Task: estimate the ML-r2SCAN+rVV10 result for Sc2CaF6 (001) (#71).
Answer: surface energy σ 0.7 J/m^2

Task: estimate the ML-r2SCAN+rVV10 result for non-crystalline HfO2-Sc2O3-WO3 (molar ratio 53.3:21.2:25.5) (remark: a learned potential made the glass).
Answer: modulus of elasticity in tension 108 GPa

Task: estimate the ML-r2SCAN+rVV10 result for the (010) surface of TaSF3 (P21/c) (from the bulk band edges).
Answer: ionization energy 7.5 eV

Q: What does ML-r2SCAN+rVV10 give for Cs2GaBSe4 (10-1) (#5)?
A: The surface energy σ is 0.2 J/m^2.